crystal, method, remark, gate electrode EWF [eV]
"LaMg/a-ZrO2 gate stack, with 4.5 interfacial O atoms per nm²", ML-DFT-r2SCAN, a learned potential made the glass; this method failed a lab check, 3.48
NbRu on amorphous Al2O3, ML-DFT-r2SCAN, a learned potential made the glass; this method failed a lab check, 4.08
crystalline NbWC2 on amorphous HfO2, ML-DFT-r2SCAN, a learned potential made the glass; this method failed a lab check, 4.17
Pt3Ta/a-SiO2 gate stack, ML-DFT-r2SCAN, a learned potential made the glass; this method failed a lab check, 4.69
La3Au/a-HfSiO4 gate stack, ML-DFT-r2SCAN, a learned potential made the glass; this method failed a lab check, 3.69
W3Hf/a-HfO2 gate stack, ML-DFT-r2SCAN, a learned potential made the glass; this method failed a lab check, 3.67
BiPb/a-Al2O3 gate stack, ML-DFT-r2SCAN, a learned potential made the glass; this method failed a lab check, 4.18
crystalline Zr3HfN4/a-Al2O3 gate stack, ML-DFT-r2SCAN, a learned potential made the glass; this method failed a lab check, 4.02
Zn3Hf/a-Al2O3 gate stack, ML-DFT-r2SCAN, a learned potential made the glass; this method failed a lab check, 3.79
crystalline NbZrN2 on amorphous HfO2 with 7 O/nm² between them, ML-DFT-r2SCAN, a learned potential made the glass; this method failed a lab check, 4.67
Co3Be/a-SiO2 gate stack, ML-DFT-r2SCAN, a learned potential made the glass; this method failed a lab check, 4.18
crystalline Pd3Rh/a-HfSiO4 gate stack, ML-DFT-r2SCAN, a learned potential made the glass; this method failed a lab check, 5.31
Ta3Zr/a-HfSiO4 gate stack, ML-DFT-r2SCAN, a learned potential made the glass; this method failed a lab check, 4.00
Ag3C on amorphous SiO2, ML-DFT-r2SCAN, a learned potential made the glass; this method failed a lab check, 4.00
crystalline OsTa/a-SiO2 gate stack, ML-DFT-r2SCAN, a learned potential made the glass; this method failed a lab check, 4.28
largely disordered AuZr on amorphous HfO2 with 2 O/nm² between them, ML-DFT-r2SCAN, a learned potential made the glass; this method failed a lab check, 3.71
crystalline YTiPd2 on amorphous ZrO2, ML-DFT-r2SCAN, a learned potential made the glass; this method failed a lab check, 3.64
trichromium silicide/a-Al2O3 gate stack, ML-DFT-r2SCAN, a learned potential made the glass; this method failed a lab check, 4.14
"Sb3Pd/a-ZrO2 gate stack, with 2 interfacial O atoms per nm²", ML-DFT-r2SCAN, a learned potential made the glass; this method failed a lab check, 4.84
AuGa/a-Al2O3 gate stack, ML-DFT-r2SCAN, a learned potential made the glass; this method failed a lab check, 4.16
Ga3La/a-SiO2 gate stack, ML-DFT-r2SCAN, a learned potential made the glass; this method failed a lab check, 3.29
Ag3Ba/a-HfO2 gate stack, ML-DFT-r2SCAN, a learned potential made the glass; this method failed a lab check, 3.33
Mn3Co/a-HfO2 gate stack, ML-DFT-r2SCAN, a learned potential made the glass; this method failed a lab check, 4.12
"Ti3Cu/a-ZrO2 gate stack, with 7 interfacial O atoms per nm²", ML-DFT-r2SCAN, a learned potential made the glass; this method failed a lab check, 3.69
Hf3Pb/a-HfSiO4 gate stack, ML-DFT-r2SCAN, a learned potential made the glass; this method failed a lab check, 4.02
"Ta3Tl/a-HfO2 gate stack, with 2 interfacial O atoms per nm²", ML-DFT-r2SCAN, a learned potential made the glass; this method failed a lab check, 3.98
crystalline Zr3WC4/a-Al2O3 gate stack, ML-DFT-r2SCAN, a learned potential made the glass; this method failed a lab check, 3.83
"crystalline Ni3Rh/a-ZrO2 gate stack, with 2 interfacial O atoms per nm²", ML-DFT-r2SCAN, a learned potential made the glass; this method failed a lab check, 4.90
crystalline TaW on amorphous Al2O3 with 2 O/nm² between them, ML-DFT-r2SCAN, a learned potential made the glass; this method failed a lab check, 4.16
"crystalline Zr3W/a-ZrO2 gate stack, with 4.5 interfacial O atoms per nm²", ML-DFT-r2SCAN, a learned potential made the glass; this method failed a lab check, 3.59
crystalline Pd3Nb on amorphous Al2O3 with 2 O/nm² between them, ML-DFT-r2SCAN, a learned potential made the glass; this method failed a lab check, 4.81
Ba3Sr/a-SiO2 gate stack, ML-DFT-r2SCAN, a learned potential made the glass; this method failed a lab check, 2.84